At the ML-DFT (r2SCAN) level, orthorhombic FeNi₆Pt₂ (Imm2) shows an electrical resistivity at 300 K of 5.2 uOhm cm.